Estimates for ideal, clean interfaces

ML-predicted r2SCAN+rVV10 predicts that rhombohedral SrSn2As2(0001) on top of orthorhombic TiSi(001) has a work of separation (WoS) of 1.09 J/m².
ML-predicted r2SCAN+rVV10 gives hexagonal AuSn(0001) on top of rhombohedral YOF(0001) (remark: this method failed a lab check: work of separation) a work of separation (WoS) of 0.02 J/m².